{"compound": "interface between Co₂Si and Si(110), with Zr segregation", "method": "ML-r²SCAN with HSE06 band edges", "remark": "this method failed a lab check", "Schottky barrier height for electrons [eV]": 0.4}